ML-DFT-r2SCAN predicts that CuTlVS4 (Imma) has a F_vib(298 K) of -14 meV atom⁻¹.

ML-r2SCAN+U+rVV10 predicts that CaCrGe2F8 (P-1) has a F_vib(298 K) of 3 meV atom⁻¹.

ML-r2SCAN+rVV10 predicts that IrSe6Cl3 (R-3c) has a F_vib(298 K) of -29 meV atom⁻¹.

ML-DFT-r2SCAN gives La6MnSn2S14 (P3) a F_vib(298 K) of -19 meV atom⁻¹.

ML-r2SCAN+rVV10 predicts that CdBr2 (R-3m) has a F_vib(298 K) of -62 meV atom⁻¹.

ML-DFT-r2SCAN predicts that Na2MgCr2O8 (P21) has a F_vib(298 K) of 40 meV atom⁻¹.

ML-r2SCAN+rVV10 gives Ag3NbTe2Se2 (Cmm2) a F_vib(298 K) of -52 meV atom⁻¹.

ML-DFT-r2SCAN gives Cs2ZrF6 (P-3m1) a F_vib(298 K) of -23 meV atom⁻¹.

ML-r2SCAN+rVV10 gives AlOBr (Pmmn) a F_vib(298 K) of 32 meV atom⁻¹.

ML-r2SCAN+U gives ScTiAsO6 (P-31c) a F_vib(298 K) of 58 meV atom⁻¹.

ML-r2SCAN+U gives Y2Ta2CuNi2O12 (C2) a F_vib(298 K) of 39 meV atom⁻¹.

ML-DFT-r2SCAN predicts that NaNbO3 (P21/c) has a F_vib(298 K) of 35 meV atom⁻¹.

ML-DFT-r2SCAN predicts that spinel HgCr2Se4 has a F_vib(298 K) of -27 meV atom⁻¹.

ML-DFT-r2SCAN gives AgTmS2 (R-3m) a F_vib(298 K) of -37 meV atom⁻¹.

ML-DFT-r2SCAN predicts that MgSe16O32 (P2/m) has a F_vib(298 K) of 32 meV atom⁻¹.

ML-DFT-r2SCAN gives GeTe (P42/m) a F_vib(298 K) of -57 meV atom⁻¹.

ML-r2SCAN+rVV10 gives La4MgTe7 (P-3m1) a F_vib(298 K) of -63 meV atom⁻¹.

ML-DFT-r2SCAN predicts that BaBiSbO6 (P-31c) has a F_vib(298 K) of 28 meV atom⁻¹.

ML-r2SCAN+U predicts that CuPtGe2O7 (Cmmm) has a F_vib(298 K) of 56 meV atom⁻¹.

ML-r2SCAN+U predicts that ZrV3O9 (Cc) has a F_vib(298 K) of 40 meV atom⁻¹.

ML-r2SCAN+rVV10 predicts that MgCd4Ga4As4S5 (R3m) has a F_vib(298 K) of -20 meV atom⁻¹.

ML-DFT-r2SCAN predicts that TiIn2CuSn3O12 (P-1) has a F_vib(298 K) of 41 meV atom⁻¹.

ML-r2SCAN+U gives Ti2Co2SnPb4Cl2O10 (P-1) a F_vib(298 K) of 5 meV atom⁻¹.

ML-r2SCAN+U predicts that MgCr4Bi2O12 (P1) has a F_vib(298 K) of 42 meV atom⁻¹.

ML-DFT-r2SCAN predicts that Na6MgO4 (P63mc) has a F_vib(298 K) of 18 meV atom⁻¹.

ML-r2SCAN+U gives Mn(CO3)2 (Pa-3) a F_vib(298 K) of 86 meV atom⁻¹.

ML-r2SCAN+rVV10 gives CsKNaAs (P-3m1) a F_vib(298 K) of -67 meV atom⁻¹.

ML-r2SCAN+U gives K2VF6 (P42/mnm) a F_vib(298 K) of 0 meV atom⁻¹.

ML-DFT-r2SCAN gives ordered Ba0.8Sr0.2F2 (I4/m) a F_vib(298 K) of -13 meV atom⁻¹.

ML-DFT-r2SCAN predicts that Sr3TiO5 (P21) has a F_vib(298 K) of 17 meV atom⁻¹.

ML-r2SCAN+rVV10 predicts that Ga3SbAs2 (Imm2) has a F_vib(298 K) of -24 meV atom⁻¹.

ML-DFT-r2SCAN gives Si(SO3)2 (P21/c) a F_vib(298 K) of 79 meV atom⁻¹.